Estimates, from a fitted model

For each compound: ML-estimated band gap [eV]; ML-estimated heat of formation [eV per atom]; ML-estimated Young's modulus [GPa]; ML-estimated Debye temperature Θ_D [kelvin]
Na3AuTe2 | 1.93 -0.79 26.2 160
SrPO3 | 6.70 -3.07 84 400
NbAlTiO6 | 3.45 -3.17 276 710
HoSI | 3.57 -2.06 36.4 170
ZnSb2N2O3 | 2.59 -0.79 50 250
Mg2Ge0.59Si0.41 | 0.73 -0.32 107 510
Dy0.02Y1.98O3 | 5.68 -3.95 176 480
TaAg3S4 | 2.61 -0.54 26.5 160
ordered Mg0.5Hg0.5SnAs2 | 0.36 -0.20 61 220
Cd0.54Hg0.46Te | 0.43 -0.34 38.4 140
Cs3Ta2SbS11 | 2.14 -0.98 24.2 160
Cu0.42Bi2S0.15Se2.85 | 0.63 -0.32 45.1 160
NaP3PbS6 | 2.24 -0.47 33.4 220
Mo0.3S2W0.7 | 2.05 -0.92 101 270
In1.7Cu0.3Se2.6 | 1.14 -0.59 44.2 190
Na2ZnN4O12 | 4.20 -0.81 29.4 290
ordered Li0.5K0.5InSe2 | 2.48 -1.01 33.7 190
Cd2Ga3B8Br3O17 | 4.74 -2.29 97 400
CuBiBrO2 | 1.65 -1.04 62 210
cubic BaCs0.03K0.97F3 (Pm-3m) | 9.97 -3.66 48.8 280
Na2SnMgS4 | 2.85 -1.18 37.8 270
LiGa0.9In0.1Te2 | 2.01 -0.71 33.2 190
tetragonal FeF1.98Cl0.02 (P4_2/mnm) | 5.86 -2.47 91 430
Bi4BrCl2.85O4F0.15 | 3.06 -1.35 67 190